Surrogate-model predictions

Compound & Method & Remark & Interfacial work of separation [J m-2] \\
\hline
orthorhombic Pd$_3$Te$_2$(110)/cubic RuAl(110) junction & ML-estimated r²SCAN+rVV10 & - & 3 \\
cubic LaTe(100)/ReO3-type ScF$_3$(100) junction & ML-estimated r²SCAN+rVV10 & this method failed a lab check: work of separation & 0.66 \\
AgMg(110) on top of cubic perovskite-structured KTaO$_3$(110) & ML-estimated r²SCAN+rVV10 & this method failed a lab check: a work of adhesion's change between two substrates & 1.1 \\
orthorhombic ScSi(010)/TiSi$_2$(001) [Fddd] junction & ML-estimated r²SCAN+rVV10 & - & 2.59 \\
Pm-3m ErMg(110) on Fm-3m NbN(100) & ML-estimated r²SCAN+rVV10 & - & 2.71 \\
orthorhombic PdGe(011)/monoclinic SrGeO$_3$(11$\bar{1}$) junction & ML-estimated r²SCAN+rVV10 & this method failed a lab check: work of separation & 0.63 \\
Fm-3m YSb(100) on F-43m CuI(100) & ML-estimated r²SCAN+rVV10 & this method failed a lab check: work of separation & 0.88 \\
orthorhombic Y$_3$Ge$_4$(001)/rhombohedral KErTe$_2$(0001) junction & ML-estimated r²SCAN+rVV10 & this method failed a lab check: work of separation & 0.4 \\
Fm-3m YB12(110) on I4/mcm CoSn2(101) & ML-estimated r²SCAN+rVV10 & - & 2.25 \\
Fm-3m Rh(111) on R-3m BaGeF6(10-10) & ML-estimated r²SCAN+rVV10 & this method failed a lab check: work of separation & 0.34 \\
tetragonal NbP(103)/body-centered cubic Mo(100) junction & ML-estimated r²SCAN+rVV10 & - & 4.27 \\
trigonal Ag$_2$F(10$\bar{1}$0)/orthorhombic Pd$_3$Te$_2$(010) junction & ML-estimated r²SCAN+rVV10 & - & 1.32 \\
P-3m1 NiTe2(0001) on F-43m AlAs(111)B & ML-estimated r²SCAN+rVV10 & this method failed a lab check: work of separation & 0.79 \\
tetragonal CoPt(100)/rhombohedral CaPtF$_6$(01$\bar{1}$2) junction & ML-estimated r²SCAN+rVV10 & this method failed a lab check: work of separation & 1.48 \\
Rh(111) on top of FeB-structured ZrSi(111) & ML-estimated r²SCAN+rVV10 & this method has passed no lab check, and failed one on pairs that react & 4.44 \\
Au(001) on VN(001) (rock salt structure) & ML-estimated r²SCAN+rVV10 & this method has passed no lab check, and failed one on pairs that react & 1.6 \\
fcc Cu(111)/rhombohedral NiCl$_2$(0001) junction & ML-estimated r²SCAN+rVV10 & this method failed a lab check: work of separation & 0.37 \\
orthorhombic SiS$_2$(010)/tetragonal ZnGa$_2$Se$_4$(100) junction & ML-estimated r²SCAN+rVV10 & - & 0.18 \\
Pm-3n Mo3Si(100) on Fm-3m Tl2PtCl6(100) & ML-estimated r²SCAN+rVV10 & this method failed a lab check: work of separation & 1.63 \\
monoclinic InGa$_3$N$_4$(010) [wurtzite (11-20)]/orthorhombic Mg$_2$SiO$_4$(101) junction & ML-estimated r²SCAN+rVV10 & - & 1.78 \\
cubic TbHg(100)/cubic TbNiSb(110) junction & ML-estimated r²SCAN+rVV10 & this method failed a lab check: work of separation & 2.08 \\
CrSi2-type NbGe$_2$(0001)/cubic BaMoO$_3$(111) junction & ML-estimated r²SCAN+rVV10 & - & 2.91 \\
Ca(001) on top of thortveitite-structured Y$_2$Si$_2$O$_7$(111) & ML-estimated r²SCAN+rVV10 & this method failed a lab check: a work of adhesion's change between two substrates & 1.2 \\
TaN(10$\bar{1}$0) [P$\bar{6}$m2]/tetragonal HgI$_2$(001) junction & ML-estimated r²SCAN+rVV10 & this method failed a lab check: work of separation & 0.26 \\
Os(0001) on Ta2O5(110) (B-type pentoxide structure) & ML-estimated r²SCAN+rVV10 & this method failed a lab check: a work of adhesion's change between two substrates & 1.47 \\
P-31m Ta2N(10-10) on Pnma PtSi(100) & ML-estimated r²SCAN+rVV10 & - & 3.6 \\
R-3m LiPb(11-20) on Fd-3m CoCr2O4(110) & ML-estimated r²SCAN+rVV10 & this method failed a lab check: work of separation & 1.77 \\
P-4m2 CdZnTe2(100) [zincblende (110)] on Pca21 PtGeSe(010) & ML-estimated r²SCAN+rVV10 & - & 0.57 \\
cubic YIr$_2$(100)/rhombohedral KPrO$_2$(0001) junction & ML-estimated r²SCAN+rVV10 & this method failed a lab check: work of separation & 0.7 \\
FeB-type TiB(001)/hexagonal AlN(0001)A junction & ML-estimated r²SCAN+rVV10 & this method failed a lab check: work of separation & 3.32 \\
Cmcm TaB(010) on Cmcm ScGe2(001) & ML-estimated r²SCAN+rVV10 & - & 4.35 \\
cubic LaZn(110)/hexagonal TaB$_2$(10$\bar{1}$1) junction & ML-estimated r²SCAN+rVV10 & - & 2.57 \\